Learned estimates of DFT results for real and hypothetical materials

[ML-DFT (r2SCAN)] Zr3Si gate on a-SiO2 (remark: a learned potential made the glass): unrelaxed W_sep = 2.38 J/m2
[ML-DFT (r2SCAN)] crystalline RhYC2 on amorphous HfSiO4 (remark: a learned potential made the glass): unrelaxed W_sep = 1.82 J/m2
[ML-DFT (r2SCAN)] Ca3Ti on amorphous ZrO2 (remark: a learned potential made the glass): unrelaxed W_sep = 3.68 J/m2
[ML-DFT (r2SCAN)] W3Ti gate on a-Al2O3 (remark: a learned potential made the glass): unrelaxed W_sep = 2.98 J/m2
[ML-DFT (r2SCAN)] Ni3V gate on a-HfSiO4 (remark: a learned potential made the glass): unrelaxed W_sep = 1.23 J/m2
[ML-DFT (r2SCAN)] Ta3Mo gate on a-HfO2, with 7 interfacial O atoms per nm² (remark: a learned potential made the glass): unrelaxed W_sep = 3.15 J/m2
[ML-DFT (r2SCAN)] NbHf gate on a-Al2O3 (remark: a learned potential made the glass): unrelaxed W_sep = 3.58 J/m2
[ML-DFT (r2SCAN)] crystalline SrPb gate on a-Al2O3 (remark: a learned potential made the glass): unrelaxed W_sep = 1.80 J/m2
[ML-DFT (r2SCAN)] CaNi on amorphous SiO2 (remark: a learned potential made the glass): unrelaxed W_sep = 2.06 J/m2
[ML-DFT (r2SCAN)] NiOs gate on a-HfO2 (remark: a learned potential made the glass): unrelaxed W_sep = 2.08 J/m2
[ML-DFT (r2SCAN)] Mg3Al gate on a-ZrO2 (remark: a learned potential made the glass): unrelaxed W_sep = 2.02 J/m2
[ML-DFT (r2SCAN)] AgZr gate on a-HfO2 (remark: a learned potential made the glass): unrelaxed W_sep = 2.13 J/m2
[ML-DFT (r2SCAN)] Pb3Ca gate on a-HfSiO4 (remark: a learned potential made the glass): unrelaxed W_sep = 1.19 J/m2
[ML-DFT (r2SCAN)] Ca3Hf on amorphous ZrO2 (remark: a learned potential made the glass): unrelaxed W_sep = 3.60 J/m2
[ML-DFT (r2SCAN)] largely disordered AuTi gate on a-HfO2 (remark: a learned potential made the glass): unrelaxed W_sep = 3.29 J/m2
[ML-DFT (r2SCAN)] WTi gate on a-ZrO2 (remark: a learned potential made the glass): unrelaxed W_sep = 4.08 J/m2
[ML-DFT (r2SCAN)] Au3Sb gate on a-SiO2 (remark: a learned potential made the glass): unrelaxed W_sep = 0.05 J/m2
[ML-DFT (r2SCAN)] CuLu on amorphous Al2O3 with 4.5 O/nm² between them (remark: a learned potential made the glass): unrelaxed W_sep = 3.52 J/m2
[ML-DFT (r2SCAN)] IrW gate on a-HfSiO4 (remark: a learned potential made the glass): unrelaxed W_sep = 1.55 J/m2
[ML-DFT (r2SCAN)] Pt3V gate on a-HfO2 (remark: a learned potential made the glass): unrelaxed W_sep = 2.11 J/m2
[ML-DFT (r2SCAN)] largely disordered HfNi on amorphous Al2O3 (remark: a learned potential made the glass): unrelaxed W_sep = 4.07 J/m2
[ML-DFT (r2SCAN)] Pb3Ca on amorphous Al2O3 with 4.5 O/nm² between them (remark: a learned potential made the glass): unrelaxed W_sep = 2.54 J/m2
[ML-DFT (r2SCAN)] crystalline TiW gate on a-Al2O3, with 4.5 interfacial O atoms per nm² (remark: a learned potential made the glass): unrelaxed W_sep = 2.64 J/m2
[ML-DFT (r2SCAN)] largely disordered Mg3Nb gate on a-HfO2, with 4.5 interfacial O atoms per nm² (remark: a learned potential made the glass): unrelaxed W_sep = 3.17 J/m2
[ML-DFT (r2SCAN)] SbTa gate on a-ZrO2, with 4.5 interfacial O atoms per nm² (remark: a learned potential made the glass): unrelaxed W_sep = 2.25 J/m2
[ML-DFT (r2SCAN)] crystalline Ti3BeC4 gate on a-ZrO2, with 4.5 interfacial O atoms per nm² (remark: a learned potential made the glass): unrelaxed W_sep = 4.31 J/m2
[ML-DFT (r2SCAN)] largely disordered PbTi on amorphous ZrO2 (remark: a learned potential made the glass): unrelaxed W_sep = 1.92 J/m2
[ML-DFT (r2SCAN)] Ti3Sr gate on a-Al2O3, with 7 interfacial O atoms per nm² (remark: a learned potential made the glass): unrelaxed W_sep = 2.25 J/m2
[ML-DFT (r2SCAN)] Pb3Ca gate on a-ZrO2 (remark: a learned potential made the glass): unrelaxed W_sep = 1.54 J/m2
[ML-DFT (r2SCAN)] Cd3Si gate on a-SiO2 (remark: a learned potential made the glass): unrelaxed W_sep = 0.21 J/m2
[ML-DFT (r2SCAN)] Al3Pb gate on a-ZrO2 (remark: a learned potential made the glass): unrelaxed W_sep = 1.54 J/m2
[ML-DFT (r2SCAN)] crystalline IrNb gate on a-ZrO2, with 4.5 interfacial O atoms per nm² (remark: a learned potential made the glass): unrelaxed W_sep = 4.08 J/m2